# Learned estimates of DFT results for materials that may not exist

| crystal | method | remark | result |
|---|---|---|---|
| amorphous Si58Y24Mg18 oxide | ML-DFT-HSE06 | a learned potential made the glass | estimated gap with tail states 5.70 eV |
| amorphous As₃₆Ge₄Si₁₇Te₄₃ | ML-DFT-HSE06 | a learned potential made the glass | estimated gap without tail states 1.57 eV |
| amorphous Sr₀.₅₆Si₀.₃₇Ti₀.₀₇O₁.₄₄ | ML-DFT-r2SCAN | a learned potential made the glass | estimated gap with tail states 3.75 eV |
| amorphous Y₀.₆Ti₀.₂₂La₀.₀₉Ge₀.₀₉O₁.₆₅₅ | ML-DFT-r2SCAN | a learned potential made the glass | estimated gap with tail states 3.61 eV |
| amorphous As₂Ge₃₄S₃₅Te₂₉ | ML-r2SCAN+D3 | a learned potential made the glass | estimated gap without tail states 1.32 eV |
| amorphous Si₀.₈La₀.₂OxNy (N/(N+O) = 0.23) | ML-DFT-HSE06 | a learned potential made the glass | estimated gap with tail states 4.63 eV |
| amorphous Ge₂₄Sb₆Te₇₀ | ML-DFT-HSE06 | a learned potential made the glass | estimated gap without tail states 1.21 eV |
| amorphous Si57Sc30Ti13 oxynitride with 37% N | ML-DFT-HSE06 | a learned potential made the glass | estimated gap with tail states 3.33 eV |
| amorphous Ge38Si21Se29Te12 | ML-DFT-HSE06 | a learned potential made the glass | estimated gap without tail states 1.66 eV |
| amorphous Sr₀.₅₈Si₀.₄₂O₁.₄₂ | ML-DFT-HSE06 | a learned potential made the glass | estimated gap with tail states 5.10 eV |
| amorphous Ge₇S₅₂Sb₂₂Te₁₉ | ML-DFT-HSE06 | a learned potential made the glass | estimated gap without tail states 1.83 eV |
| amorphous Al₀.₆₄Ta₀.₃₃Ti₀.₀₃O₁.₈₄₅ | ML-DFT-r2SCAN | a learned potential made the glass | estimated gap with tail states 3.66 eV |
| amorphous Ga₂₀Ge₂₃Se₅₇ | ML-r2SCAN+D3 | a learned potential made the glass | estimated gap without tail states 1.81 eV |
| amorphous Si₀.₆₈Ta₀.₂₂La₀.₁OxNy (N/(N+O) = 0.09) | ML-DFT-HSE06 | a learned potential made the glass | estimated gap with tail states 4.33 eV |
| amorphous As22Se78 | ML-DFT-HSE06 | a learned potential made the glass | estimated gap without tail states 2.16 eV |
| amorphous As₂₃Sb₁₅Se₇Si₉Te₄₆ | ML-DFT-HSE06 | a learned potential made the glass | estimated gap without tail states 1.50 eV |
| amorphous Si48Ta30Y22 oxide | ML-DFT-HSE06 | a learned potential made the glass | estimated gap with tail states 5.16 eV |
| amorphous As₂₁S₄₀Sb₂₁Se₁₈ | ML-DFT-HSE06 | a learned potential made the glass | estimated gap without tail states 2.22 eV |
| amorphous As20Sb6Ga66Te8 | ML-DFT-HSE06 | a learned potential made the glass | estimated gap without tail states 1.71 eV |
| amorphous As₃₄Sb₁₇Se₄₉ | ML-DFT-HSE06 | a learned potential made the glass | estimated gap without tail states 1.94 eV |
| amorphous As₈Ge₃₁Se₂₈Te₃₃ | ML-r2SCAN+D3 | a learned potential made the glass | estimated gap without tail states 1.15 eV |
| amorphous Ge₅₂Se₄₈ | ML-DFT-HSE06 | a learned potential made the glass | estimated gap without tail states 1.76 eV |
| amorphous As79La9Al7Mg5 oxide | ML-DFT-HSE06 | a learned potential made the glass | estimated gap with tail states 4.56 eV |
| amorphous Si54Ta37Al9 oxynitride with 32% N | ML-DFT-r2SCAN | a learned potential made the glass | estimated gap with tail states 2.51 eV |